Estimates, from a fitted model

# ML-estimated Knoop hardness [GPa]; ML-estimated atomic volume [Å³]; ML-estimated enthalpy of formation [eV atom⁻¹]; ML-estimated Debye temperature [K]
NaSrPrS3 2.21, 25.1, -2.16, 287
Ag4BPd2Sc2 4.29, 15.91, -0.47, 263
GdGe4Nb 5.0, 18.85, -0.56, 329
Bi4Pt7Sm3 3.38, 21.3, -0.81, 182
NdSe2 2.35, 24.4, -1.82, 251
Ti2In0.6Sn0.4C 4.16, 14.88, -0.76, 509
CMo2Si (P63/mmc, hexagonal) 7.7, 12.42, -0.25, 498
Ta0.81Mn0.19 6.5, 16.88, -0.06, 286